Machine-learning estimates for real and hypothetical materials (not first-principles results).

Calculations on amorphous Al48Hf42Mg10 oxide with ML-r2SCAN+rVV10 (remark: a learned potential made the glass) yield a density of 6.38 g/cc.

With ML-r2SCAN+rVV10, we obtain for Ge43Sb19Se38 glass (remark: a learned potential made the glass) a density of 5.12 g/cc.